Predictions of a model fitted to DFT for known or invented materials (not calculations).

ML-r2SCAN gives La3AlSn [P42/m] a predicted bandgap energy of 0.0 eV.
ML-r2SCAN predicts that calcium palladium tin oxide (Ca$_{23}$PdSn$_4$O$_{32}$) [Cmmm, no. 65] has a predicted bandgap energy of 1.5 eV.
ML-r2SCAN+rVV10 predicts that Sb$_2$WMo$_2$O$_{14}$ [C2/c, no. 15] has a predicted bandgap energy of 2.4 eV.
ML-r2SCAN gives the La-Pd-Ag compound La$_4$Pd$_2$Ag$_5$ [P2/m, no. 10] a predicted bandgap energy of 0.0 eV.